Ge3C3Sb2 (P-1); ML-r²SCAN+rVV10; predicted VBM–CBM gap: 0.00 eV
AuPd9Te2 (#123); ML-DFT (r2SCAN); predicted VBM–CBM gap: 0.00 eV
Hf2PdTe2 (#139); ML-DFT (r2SCAN); predicted VBM–CBM gap: 0.00 eV
Pb3SnY8O20 (#20); ML-r²SCAN+rVV10; predicted VBM–CBM gap: 2.14 eV